These notes report only estimates from a machine-learned model of what the named methods would give, not calculations or measurements. Some random noise has been added.

The ML-r2SCAN number for the segregation energy (dopant energy at the best interface site minus that inside the semiconductor) of the S_i defect at the plane of contact between ErBi (relaxed from COD 1539423) and Si(110) (remark: an idealized interface) is -3.7 eV.
Within the ML-HSE06 approximation, the pair dissociation energy (energy needed to split the neutral pair into isolated neutral defects) for substitutional Sc on the Ga site and Br occupying one O site on neighbouring sites in Ga2O3 takes the value about 0.7 eV.
The ML-HSE06 result for the trap binding energy (last interstitial only, all species neutral, positive if trapped) of a dopant-vacancy complex of composition Bi2V in Ge with a single Pd interstitial attached is 1.9 eV.
ML-r2SCAN | Co at an interstitial site where Sr meets Si(111) (remark: an idealized interface) | solute segregation energy (energy with the dopant at its preferred interface site less that with it in the semiconductor) | -2.1 eV
For a system consisting of Pd at a site normally held by Zn with N substituting for Te as its nearest neighbour in ZnTe (remark: all defects neutral), the ML-HSE06 pair binding energy is about 1.1 eV.
For reference, the ML-r2SCAN relaxed work of separation (cost per unit area of detaching the film, with the impurity on the more favourable face) for Cr(110) on N-ended antiperovskite-type Ti3AlN(001) with H at 1/2 monolayer coverage between them (remark: not checked against measurements) is 2.9 J/m².
Using ML-HSE06, we find that the neutral-pair binding energy (positive when the pair is more stable than its separate neutral parts) for an interstitial H atom paired with Bi occupying one Ga site at nearest-neighbour distance in β-Ga2O3 is 1.05 eV.
Based on ML-r2SCAN, the solute segregation energy (energy with the dopant at its preferred interface site less that with it in the semiconductor) for one Zn atom in an interstitial position at the boundary between Si(001) and a film of amorphous Hf0.6Mg0.4O1.6 (remark: an idealized interface; a learned potential made the glass) is estimated at -1.6 eV.
When the first-neighbour pair formed by interstitial N and P on the Sn sublattice in litharge-type SnO is treated with ML-HSE06, the binding energy (drop in energy from two distant neutral defects to one neutral pair) is 2.1 eV.
If ML-HSE06 is used for the Al_i defect paired with a single N atom replacing O at nearest-neighbour distance in anatase TiO2 (remark: all defects neutral), the resulting pair binding energy is 2.8 eV.
According to ML-r2SCAN, the work of separation (relaxed, with the impurity staying on whichever surface gives the lower energy) for In(101)/rock salt-type VN(001) with 9.7 atoms of Zr per square nanometre between film and substrate (remark: not checked against measurements) equals 2.3 J/m2.
In the case of olivine-type BeAl2O4(101) coated with TiAl(101), with C at a coverage of 0.56 ML at the boundary (remark: this method failed a lab check: a work of adhesion's change between two substrates), the relaxed separation work (lower of the values for leaving the impurity on the film or on the substrate) from ML-r2SCAN+rVV10 is 1.53 J/m².
According to ML-r2SCAN, the segregation energy per atom (most stable interface position minus a position inside the semiconductor) for a single Pt interstitial placed at the Sc3Si5-on-SiGe(001) interface (remark: an idealized interface) equals -3.0 eV.
The neutral-pair binding energy (positive when the pair is more stable than its separate neutral parts) for a pair of adjacent defects in rutile TiO2 comprising interstitial F and an extra Mn atom between lattice sites, according to ML-HSE06, is about 3.2 eV.
For a pair of adjacent defects in SiGe (F-43m) comprising a single C atom replacing Si and a single Li atom replacing Si, the ML-HSE06 association energy (energy released on pairing, with all species neutral) is about 0.5 eV.
Based on ML-r2SCAN+rVV10, the work of separation (relaxed, with the impurity staying on whichever surface gives the lower energy) for the Ag(111)/Ti2N(101) (anti-rutile structure) boundary decorated with N at a coverage of 0.73 ML (remark: this method has passed no lab check, and failed one on pairs that react) is estimated at 1.6 J/m².
